Machine-learning estimates for known or invented materials

## Ca4O9Te2 (P3m1), T = 300 K
ML-r²SCAN results
κL (isotopically pure): 1.82 W/mK

## CaTe2 (Pnnm), temperature: 300
ML-r²SCAN results
average lattice thermal conductivity κL at 300 K without isotope scattering (Boltzmann transport equation, r2SCAN): 1.95 W/mK

## AgCaF6LiZn (F-43m)
ML-r²SCAN results
average lattice thermal conductivity κL at 300 K without isotope scattering (Boltzmann transport equation, r2SCAN): 1.41 W/mK

## AuH4Na3 (Pmn21)
ML-r2SCAN+rVV10 results
average lattice thermal conductivity κL at 300 K without isotope scattering (Boltzmann transport equation, r2SCAN): 1.36 W/mK

## Sc3RhO6 (Cm)
ML-r²SCAN results
average lattice thermal conductivity κL at 300 K without isotope scattering (Boltzmann transport equation, r2SCAN): 11.3 W/mK

## H6Mg3O21S6Sr (C2), T = 300 K
ML-r²SCAN results
κL (isotopically pure): 1.69 W/mK

## LuO4Sb (P21/c), T = 300 K
ML-r²SCAN results
κL (isotopically pure): 7.4 W/mK

## Bi10Cd3Hg2O30 (Cm)
ML-r2SCAN+rVV10 results
average lattice thermal conductivity κL at 300 K without isotope scattering (Boltzmann transport equation, r2SCAN): 1.72 W/mK

## F6WY (R-3), T = 300 K
ML-r2SCAN+U results
κL (isotopically pure): 2.16 W/mK

## Mg5MnO8V2 (P-1), temperature: 300
ML-r²SCAN results
average lattice thermal conductivity κL at 300 K without isotope scattering (Boltzmann transport equation, r2SCAN): 17.6 W/mK

## MnTe3Th (Cmcm), T = 300 K
ML-r²SCAN results
κL (isotopically pure): 0.95 W/mK

## Cd2Ge2SbP3 (C2)
ML-r²SCAN results
average lattice thermal conductivity κL at 300 K without isotope scattering (Boltzmann transport equation, r2SCAN): 7.9 W/mK

## OP (Imma), T = 300 K
ML-r²SCAN results
κL (isotopically pure): 6.6 W/mK

## AgMgHgSiS4 (I-4), temperature: 300
ML-r2SCAN+rVV10 results
average lattice thermal conductivity κL at 300 K without isotope scattering (Boltzmann transport equation, r2SCAN): 0.66 W/mK

## Mg7P8Sb8Sn8Zn (P-1), T = 300 K
ML-r2SCAN+rVV10 results
κL (isotopically pure): 3.8 W/mK

## K4O16Sc4SiTi3 (I41/acd), T = 300 K
ML-r2SCAN+U results
κL (isotopically pure): 2.77 W/mK

## GaSi4As (P63mc)
ML-r²SCAN results
average lattice thermal conductivity κL at 300 K without isotope scattering (Boltzmann transport equation, r2SCAN): 56 W/mK

## Hf2Pb3S7 (Cmc21)
ML-r²SCAN results
average lattice thermal conductivity κL at 300 K without isotope scattering (Boltzmann transport equation, r2SCAN): 0.73 W/mK

## Sn3GeTe4 (I-43m), temperature: 300
ML-r2SCAN+rVV10 results
average lattice thermal conductivity κL at 300 K without isotope scattering (Boltzmann transport equation, r2SCAN): 1.45 W/mK

## BeP2Si (I-42d)
ML-r²SCAN results
average lattice thermal conductivity κL at 300 K without isotope scattering (Boltzmann transport equation, r2SCAN): 134 W/mK

## RbSe3Tl (P21/c), T = 300 K
ML-r2SCAN+rVV10 results
κL (isotopically pure): 0.317 W/mK

## Br8HgLu2 (Pnnm), T = 300 K
ML-r2SCAN+U+rVV10 results
κL (isotopically pure): 0.44 W/mK

## Na2Al3ZnSi5Sb3 (Cm)
ML-r2SCAN+rVV10 results
average lattice thermal conductivity κL at 300 K without isotope scattering (Boltzmann transport equation, r2SCAN): 2.41 W/mK

## LaMg2TaP4 (Pmn21), at 300 K
ML-r²SCAN results
κL (isotopically pure): 4.8 W/mK

## LiBiTe2 (P3m1), temperature: 300
ML-r²SCAN results
average lattice thermal conductivity κL at 300 K without isotope scattering (Boltzmann transport equation, r2SCAN): 1.46 W/mK

## VOBr (vanadium(III) oxybromide) (Pmmn), T = 300 K
ML-r2SCAN+U+rVV10 results
κL (isotopically pure): 11.6 W/mK

## AgSbS2 (silver antimony sulfide) (P21/c), T = 300 K
ML-r2SCAN+rVV10 results
κL (isotopically pure): 0.75 W/mK

## Al2CuMgO11Si3 (Cmce), temperature: 300
ML-r²SCAN results
average lattice thermal conductivity κL at 300 K without isotope scattering (Boltzmann transport equation, r2SCAN): 9.5 W/mK

## N (nitrogen) (Fd-3m), T = 300 K
ML-r²SCAN results
κL (isotopically pure): 34 W/mK

## CuMg3O12Sb2Zn3 (P63/m), T = 300 K
ML-r²SCAN results
κL (isotopically pure): 8.3 W/mK

## IIrO6Rb (P312), T = 300 K
ML-r²SCAN results
κL (isotopically pure): 3.8 W/mK

## CeO5TiZn (P212121), T = 300 K
ML-r²SCAN results
κL (isotopically pure): 2.78 W/mK